Estimates, from a fitted model

# ML-estimated shear modulus [GPa]; ML-estimated Debye θ [K]; ML-estimated indentation hardness [GPa]
Cd2MoSiP4 37.3 301 5.6
Hg2O11Pr6 43.5 294 5.7
DyMo3 68 330 4.8
Ta3.37Ge0.63 88 281 9
TeC0.686N0.294 7.9 142 1.8
Co3Nb5Si2Sm 86 376 12
V1.57Fe0.43 72 462 5.7
CdSiSb2 24.8 223 4.2